Approximate values from a learned model for real and hypothetical materials (not calculations).

Sr3IBr5 (Cmmm) was studied in ML-r2SCAN+rVV10, where its zero point energy equals 17.9 meV/atom.

Na2Ca3Ti6Cd2Hg3P14 (Cc, no. 9) was studied in ML-r2SCAN meta-GGA, where its size of hydrostatic d equals 4.59 pC/N.

Sr2AuIn3 (Cm) was studied in ML-r2SCAN meta-GGA, where its formation energy with spin-orbit coupling equals -0.66 eV/atom.

Within ML-r2SCAN meta-GGA, HfMg2Cu6Ag12Pt15 (Immm) is found to have a bulk over shear modulus of 3.23.

Al3VTeF4 (R3m) was studied in ML-r2SCAN meta-GGA, where its states at Fermi level equals 0.127 per eV per atom.

ZnTiO3 (P-1, no. 2) was studied in ML-r2SCAN and HSE06, where its refractive index equals 1.90.

Within ML-r2SCAN+rVV10, Ni3ScS8 (P-3m1, no. 164) is found to have a states at Fermi level of 0.260 per eV per atom.

Within ML-r2SCAN+rVV10, SrNbAs (P4/nmm) is found to have a reflectance (633 nm) of 36.0 %.

Within ML-r2SCAN+rVV10, C6H10CuN2O6S (P-1) is found to have a Young's modulus of 26.9 GPa.

Within ML-r2SCAN+rVV10 with HSE06 band edges, Zn on Cu's site in BaYCuTe3 (Cmcm) (remark: further charges may be stable) is found to have a transition level below conduction band (+1/0) of 0.04 eV.

Within ML-r2SCAN meta-GGA, Ag4HfS4 (I-42m) is found to have a widest phonon gap of 106 cm-1.

Within ML-r2SCAN meta-GGA, YbNiIn4 (F-43m, no. 216) is found to have a wavelength (dip in reflectance) of 602 nm.

Within ML-r2SCAN meta-GGA, YTi2Zn9 (R-3m, no. 166) is found to have an interband ε2 (0.75 eV) of 47.1.

Within ML-r2SCAN meta-GGA, NaSbS2 (C2/c) is found to have a r2SCAN gap without the coupling of 1.10 eV.

Ca2GaSbO6 (P21/c, no. 14) (calculated at 300 K) was studied in ML-r2SCAN meta-GGA, where its lattice thermal conductivity in 100 nm grains equals 4.6 W/(m K).

Within ML-r2SCAN+rVV10, In2SnAs3 (P21/m, no. 11) is found to have an interband ε2 (5 eV) of 7.71.

NaBaPdH3 (P63/mmc) was studied in ML-r2SCAN meta-GGA, where its Debye temperature of the mean phonon frequency equals 863 K.

Within ML-r2SCAN+rVV10, Ca2CSnN (P4/mmm) is found to have a reflectance (633 nm) of 40.9 %.

Y3Rh4Ga2 (C2/m, no. 12) was studied in ML-r2SCAN meta-GGA, where its bulk over shear modulus equals 3.41.

Within ML-r2SCAN shifted to the HSE06 gap + SOC, Rb2LaYTe4 (P2/m, no. 10) is found to have a refractive index at 589 nm of 2.75.

Within ML-r2SCAN + SOC, Ta2Ir2InSb (P-4m2, no. 115) is found to have a conduction spin splitting coefficient α of 0.0974 eV Å.

Ti3Cu4As4 (Pm, no. 6) was studied in ML-r2SCAN meta-GGA, where its density equals 6.88 g/cm³.

Li2MnF5 (C2/c, no. 15) was studied in ML-r2SCAN+U, where its electron density of states mass equals 18.5 m_e.

Within ML-r2SCAN+U, Ca3Cr2O7 (I4/mmm, no. 139) is found to have a largest spin moment within a sphere of 1.65 μB.

Within ML-r2SCAN meta-GGA, GdPaCo8Ga2 (Cmmm, no. 65) is found to have a lowest plasmon of 15.1 eV.

Within ML-r2SCAN meta-GGA, Lu2In10As5Ru9N4 (P4/mnc, no. 128) is found to have a reflectance (550 nm) of 47.6 %.

amorphous Y40Al37La23 oxide was studied in ML-r2SCAN with HSE06's shift (remark: a learned potential made the glass; this method failed a lab check), where its refractive index at 633 nm equals 1.903.

Within ML-HSE06 hybrid DFT, Tl2S3 (P21/m, no. 11) is found to have a predicted band gap with spin-orbit coupling of 1.16 eV.

RhIr2B2 (P-3m1, no. 164) was studied in ML-r2SCAN meta-GGA, where its net magnetic moment equals 0.000 μB/atom.

Within ML-r2SCAN + SOC, C7H20ClO2PSi2 (P-1, no. 2) is found to have a valence spin splitting coefficient α of 0.0000 eV Å.

Within ML-r2SCAN+rVV10, tetragonal WB (001)/trigonal Si3N4 (10-10) is found to have a shortest distance across of 1.75 Å.

Within ML-r2SCAN meta-GGA, TlAsO2 (Pbcm, no. 57) (calculated at 300 K) is found to have a median lifetime (heat carriers) of 3.22 ps.